Cs2Li3ScO4 in Ibam
functional: ML-r2SCAN
r2SCAN-BTE orientationally averaged lattice thermal conductivity at 300 K in the isotopically pure limit: 1.95 W m-1 K-1

V5In3Fe3O4F19 in C2
functional: ML-r2SCAN+U
estimated energy band gap: 0.81 eV

Ti2V3Ru in R-3m
functional: ML-r2SCAN
unscreened plasma frequency: 3.25 eV

amorphous SiO2/HfO2 with an oxide layer of 75% Lu and 25% Y
functional: ML-r2SCAN
remark: a learned potential made the glass; this method failed a lab check; the HfO2 is largely crystalline
threshold voltage shift: -0.270 V

BiTe2Se6 in C2/m
functional: ML-PBEsol
intrinsic resistivity at 300 K: 120 μΩ-cm

vanadium in Im-3m, selenium dissolved at low concentration
functional: ML-r2SCAN
solution enthalpy referenced to the pure solute element: -1.10 eV

Ca4AsPO in I4mm
functional: ML-r2SCAN+U
shear modulus: 42.7 GPa

BaY6O4N4 in C2/c, temperature: 300
functional: ML-r2SCAN
r2SCAN-BTE orientationally averaged lattice thermal conductivity at 300 K in the isotopically pure limit: 5.7 W m-1 K-1

K3NpSn2S6 in I4mm
functional: ML-HSE06
estimated energy band gap: 0.36 eV

NiAuAs4 in P2_1/c
functional: ML-PBEsol + spin-orbit coupling
intrinsic resistivity at 300 K: 33.2 μΩ-cm

MgGa in Cmcm, (021)-oriented surface
functional: ML-r2SCAN
work function Φ: 3.79 eV

strontium chromate in P-42m
functional: ML-r2SCAN, quasi-harmonic to first order
r²SCAN orientation-averaged coefficient of linear thermal expansion at 300 K: 12.0 10⁻⁶/K